ML-r²SCAN+rVV10 with HSE06 band edges gives rhombohedral SrSn$_{2}$As$_{2}$(0001)/monoclinic CaGa$_{4}$O$_{7}$(100) (remark: this method failed a lab check) a Schottky barrier height for holes of 3.37 eV. ML-r²SCAN+rVV10 with HSE06 band edges predicts that cubic TiW(111) [bcc (111)]/hexagonal ScAl$_{3}$C$_{3}$(0001), lattice match 2 (remark: this method failed a lab check) has a Schottky barrier height for holes of 0.46 eV. ML-r²SCAN+rVV10 with HSE06 band edges predicts that trigonal SiTe$_{2}$(0001)/tetragonal BaCu$_{2}$O$_{2}$(100) (remark: this method failed a lab check) has a Schottky barrier height for holes of 0.80 eV. ML-r²SCAN+rVV10 with HSE06 band edges predicts that tetragonal WSi$_{2}$(110)/orthorhombic MgB$_{7}$(010), lattice match 3 (remark: this method failed a lab check) has a Schottky barrier height for holes of 1.18 eV.